| formula | space group | system | functional | remark | result |
|---|---|---|---|---|---|
| In0.75Al0.25P/Al0.125Ga0.875As0.8125Sb0.1875 on GaAs0.625Sb0.375(001) | - | - | ML-HSE06+SOC | this method failed a lab check | hole barrier from the first layer into the second -0.72 eV |
| NiSi/AlGaN2(000-1) interface | - | - | ML-r²SCAN | - | interface energy 1.38 J/m² |
| BaAlTaO5 | C2/c | - | ML-r²SCAN | - | static dielectric constant 21.3 |
| C14H10FNO2 | P-1 | - | ML-r²SCAN+rVV10 | - | hole mass 9.1 m_e |
| interface of In0.1875Al0.5Ga0.3125Sb with GaAs0.1875Sb0.8125 on a (001) InP substrate | - | - | ML-HSE06+SOC | this method failed a lab check | electron barrier from the first layer into the second -0.17 eV |
| Cs2KSiF7 | P4/mbm | - | ML-r²SCAN+rVV10 | - | hole mass 3.7 m_e |
| VOCl3 | P21/c | O vacancy (Vac_{O}) | ML-r²SCAN+rVV10 with HSE06 band edges | further charges may be stable | transition level above valence band (+1/0) 1.82 eV |
| Ba3SrF8 | I-43d | at 300 K | ML-r²SCAN | - | isotopically pure lattice thermal conductivity 3.02 W/(m K) |